Estimated by a model fitted to DFT

estimated HSE06 run on monoclinic ZrO2 (P21/c), Mg on Zr's site next to Y on Zr's site (remark: shallow levels aren't counted) finished: -1/-3 thermodynamic level (from VBM) = 1.7 eV
ML-estimated HSE06 run on zinc-blende GaAs, C_i defect paired with S on the As sublattice at nearest-neighbour distance (remark: shallow levels aren't counted) finished: energy of the 0/-1 transition above the valence band top = 1.17 eV